Surrogate-model predictions

When substitutional Li on the Zr site and one Mn atom in place of a host Zr atom side by side in monoclinic ZrO2 is calculated with ML-predicted HSE06, the binding energy of the pair in charge state -2 is 0.81 eV.
When the nearest-neighbour configuration of one N atom in an interstitial position and a single As atom replacing Ge in germanium is calculated with ML-estimated HSE06, the charge-conserving binding energy for As_Ge(+1) + N_i(-1) → As_Ge–N_i(0) is 0.71 eV.
When the Cr interstitial in the first coordination shell of N at an interstitial site in HfZrO4 [Pc] (an ordered alloy) is calculated with ML-estimated HSE06, the energy lowering upon pairing, Cr_i(-1) + N_i(-1) → Cr_i–N_i(-2) is 0.38 eV.
We ran surrogate HSE06 on the K_Al-K_i complex in wurtzite AlN and found that its binding energy with the Fermi level at mid-gap is 1.55 eV.
When the Li_i defect and a single Cu interstitial on neighbouring sites in zinc-blende GaAs [F-43m] is calculated with ML-HSE06, the binding energy of the pair in charge state +2 is -0.14 eV.
We ran estimated HSE06 on a nearest-neighbor pair of a Cl atom at an interstitial site and a C_O substitution in α-Al2O3 and found that its fixed-charge binding energy (q = 0) is 2.41 eV.
We ran ML-estimated HSE06 on the As_O substitutional defect adjacent to N occupying one O site in polar orthorhombic HfO2 and found that its binding energy, neutral complex from neutral partners is 1.88 eV.
When a complex of one N atom in an interstitial position and Ag substituting for Y at nearest-neighbour separation in cubic Y2O3 [Ia-3] is calculated with ML-predicted HSE06, the equilibrium binding energy at mid-gap is 0.95 eV.